Task: estimate the ML-r2SCAN+rVV10 result for amorphous Ge47Ga24Te24Se5 (remark: a learned potential made the glass).
Answer: mass density 5.34 g/cm³

Task: estimate the ML-r²SCAN result for Nd3ScO6 (R-3, no. 148).
Answer: static relative permittivity 14.5

Q: What does ML-r2SCAN+rVV10 give for Rb7Pb2I2BrO4 (P6_3mc, no. 186)?
A: The average electron effective mass is 1.27 mₑ.

Task: estimate the ML-r2SCAN+rVV10 result for monolayer HfS2 contacted by Zn(0001).
Answer: Wad (unrelaxed) 0.47 J m⁻²